| Compound | Space group | Case | Functional | Remark | Result |
|---|---|---|---|---|---|
| ordered In₀.₈₇₅Al₀.₁₂₅P | P2₁3 | - | ML-r2SCAN+rVV10 | - | shear modulus G 34 GPa |
| V₂CrW₂O₁₂ | R3̄ | - | ML-HSE06 | - | estimated VBM–CBM gap 2.1 eV |
| bilayer LiSbO2 | - | - | ML-r2SCAN+rVV10 | this method failed a lab check | interlayer separation energy 0.28 J m-2 |
| ditantalum silicide/zinc sulfide (110) interface | - | - | ML-r2SCAN | - | specific interfacial energy 1.2 J m-2 |
| ordered MgSi₀.₁₂₅Ge₀.₈₇₅Sb₂ | P4̄m2 | - | ML-r2SCANh | without LO-TO splitting | top zone-centre optical mode 318 cm⁻¹ |
| P21/m TiS3(001) on R-3c LaAlO3(01-12), fit 3 | - | - | ML-r2SCAN+rVV10 | this method failed a lab check | work of interfacial separation 0.5 J m-2 |
| Cu3Te4Br4 | Cmce | - | ML-optB86b-vdW | - | formation enthalpy -0.2 eV atom⁻¹ |
| a-Ga₀.₅₄Ba₀.₂₅Hf₀.₂₁Ox | - | - | ML-r2SCAN+rVV10 | a learned potential made the glass | Young's modulus E 78 GPa |
| ordered In₀.₅Ga₀.₅BiO₃ | C2/c | - | ML-r2SCAN | - | high-frequency dielectric constant ε∞ 5.6 |
| VTi3Ru2 | P4/mmm | - | ML-r2SCAN | - | shear modulus G 93 GPa |
| Sc₃TiSi₈ | Pmm2 | - | ML-r2SCAN | - | incompressibility 107 GPa |
| ordered Hf₀.₁₂₅Ti₀.₈₇₅Sr₂O₄ | I222 | - | ML-r2SCAN | - | formation enthalpy -3.3 eV atom⁻¹ |
| ScCo/6H-SiC (0001̄) interface | - | - | ML-r2SCAN with HSE06 band edges | this method failed a lab check | n-type Schottky barrier 1.4 eV |
| a-Si₀.₅₄Mg₀.₂₇Al₀.₁₁La₀.₀₈Ox | - | - | ML-r2SCAN | a learned potential made the glass | estimated Eg including tail states 4.3 eV |
| amorphous Sb9As6La4Te81 | - | - | ML-r2SCAN with HSE06's shift | a learned potential made the glass; this method failed a lab check | estimated Tauc band gap 0.6 eV |
| amorphous Al76V24 oxide | - | - | ML-r2SCAN with HSE06's shift | a learned potential made the glass; this method failed a lab check | estimated Tauc band gap 4.0 eV |
| Sr₂PO₃N | Pnma | S-for-N substitution (S_N), in the growth that favours it most | ML-r2SCAN with HSE06 band edges | further charges may be stable | energy of defect formation with the Fermi level at the gap centre 2.6 eV |
| rhenium (0001) bonded to yttrium orthoaluminate (100) | - | - | ML-r2SCAN+rVV10 | this method failed a lab check | work of separation (WoS) 1.6 J m-2 |
| In0.0625Ga0.9375N/GaN on GaN(10−10) | - | - | ML-HSE06 + spin-orbit coupling | this method failed a lab check | conduction band step from In₀.₀₆₂₅Ga₀.₉₃₇₅N to GaN 0.2 eV |
| Pb₃W₂O₉ | R3̄m | - | ML-r2SCANh | - | high-frequency dielectric constant ε∞ 5.7 |
| ordered Hg₀.₂₅Zn₀.₇₅Te | P4̄3m | Znᵢ migration, ion charge: 2, path: the easiest | ML-r2SCAN+rVV10 on a learned potential's paths | - | migration energy ΔEm 0.6 eV |
| Ta₂Mn₄MoIr₂Pt₁₅ | R3m | - | ML-r2SCAN | - | incompressibility 246 GPa |
| CdAsN | Pna2₁ | - | ML-HSEsol | - | formation enthalpy 0.1 eV atom⁻¹ |
| β-Al1.25In0.5Ga0.25O3/β-AlIn0.5Ga0.5O3 on β-Al0.75Ga1.25O3(−201) | - | - | an ML model of a dielectric-dependent hybrid + spin-orbit coupling | this method failed a lab check | conduction band step from β-Al₁.₂₅In₀.₅Ga₀.₂₅O₃ to β-AlIn₀.₅Ga₀.₅O₃ -0.3 eV |
| a-Si-Ga-B-O-N (cation ratio Si:Ga:B = 79:11:10, N/(N+O) = 0.11) | - | - | ML-r2SCAN+rVV10 | a learned potential made the glass | gravimetric density 2.5 g/cc |
| amorphous Fe87B11Co2 | - | - | ML-r2SCAN | a learned potential made the glass | gravimetric density 7.5 g/cc |
| β-Al₀.₂₅In₀.₂₅Ga₁.₅O₃/β-Al₁.₂₅In₀.₅Ga₀.₂₅O₃ heterojunction, (001) orientation, at the in-plane lattice constant of β-Al₀.₅Ga₁.₅O₃ | - | - | an ML model of a dielectric-dependent hybrid + spin-orbit coupling | this method failed a lab check | valence band step from β-Al₁.₂₅In₀.₅Ga₀.₂₅O₃ to β-Al₀.₂₅In₀.₂₅Ga₁.₅O₃ 0.1 eV |
| Pu₂FeAs | P6̄m2 | (0001) slab | ML-r2SCAN | - | work function Φ 3.4 eV |
| In₀.₁₂₅Al₀.₈₇₅N/In₀.₂₅Al₀.₇₅N heterojunction, (101̄0) orientation, at the in-plane lattice constant of In₀.₃₁₂₅Al₀.₂₅Ga₀.₄₃₇₅N | - | - | ML-HSE06 + spin-orbit coupling | this method failed a lab check | valence band step from In₀.₂₅Al₀.₇₅N to In₀.₁₂₅Al₀.₈₇₅N -0.1 eV |
| Tm₆V₂Bi₃Ir | R3̄m | - | ML-r2SCAN+rVV10 | - | shear modulus G 42 GPa |
| Al₄In₂₁Sn₆Bi₁₅Sb₁₄ | P1 | - | ML-r2SCAN+rVV10 | - | formation enthalpy -0.1 eV atom⁻¹ |
| In₀.₃₁₂₅Ga₀.₆₈₇₅As₀.₅₆₂₅Sb₀.₄₃₇₅/indium phosphide heterojunction, (110) orientation, at the in-plane lattice constant of InP | - | - | ML-HSE06 + spin-orbit coupling | this method failed a lab check | valence band step from InP to In₀.₃₁₂₅Ga₀.₆₈₇₅As₀.₅₆₂₅Sb₀.₄₃₇₅ 0.9 eV |